Surrogate-model predictions

crystal, space group, system, functional, result
θ-Al2O3, -, C occupying one Al site and the C-on-O substitution on neighbouring sites, surrogate HSE06, binding energy (positive if they attract) (C_Al(+1) + C_O(+4) → C_Al–C_O(+5)) 1.66 eV
monoclinic ZrO2, -, "extra, interstitial K atom beside a Ta_Zr substitution", ML-estimated HSE06, fixed-charge binding energy (q = +2) -0.06 eV
α-quartz SiO2, P3221, Ge on the Si site paired with P replacing a Si atom, ML-estimated HSE06, binding energy at E_F = mid-gap 0.09 eV
4H-carborundum, P63mc, pair made of carbon-site arsenic and silicon-site vanadium, estimated hybrid DFT (HSE06), binding energy (positive if they attract) (Fermi level at the valence band's top) 0.31 eV
rhombohedral LaAlO3, -, single In atom replacing Al as a nearest neighbour of Na substituting for La, estimated HSE06, binding energy (positive if they attract) (between neutral defects) 0.47 eV
zircon-type ZrSiO4, -, complex of arsenic replacing an oxygen atom and a vacant zirconium site, ML-HSE06, binding energy at E_F = mid-gap 2.45 eV
monoclinic HfO2, P21/c, first-neighbour pair formed by a single N interstitial and a single Li interstitial, ML-estimated HSE06, binding energy (positive if they attract) (Li_i(+1) + N_i(+2) → Li_i–N_i(+3)) -0.17 eV
wurtzite GaN, P63mc, interstitial K beside Si in place of one N atom, surrogate HSE06, reaction energy gain for Si_N(0) + K_i(+1) → Si_N–K_i(+1) 0.35 eV
diamond-cubic Ge, -, N_Ge substitutional defect and a single Ni interstitial on neighbouring sites, surrogate HSE06, binding energy for E_F pinned at the conduction band's bottom 0.79 eV
HfSiO4, I41/amd, cadmium on the hafnium site paired with strontium substituting for hafnium, ML-predicted HSE06, binding energy at E_F = the valence band's top 0.19 eV
2H-MoS2, -, Ca_Mo-O_S pair, ML-estimated HSE06, fixed-charge binding energy (q = 0) 1.05 eV
cuprite Cu2O, -, Cl on O's site next to Zr on Cu's site, ML-predicted HSE06, binding energy of the +2 complex -0.51 eV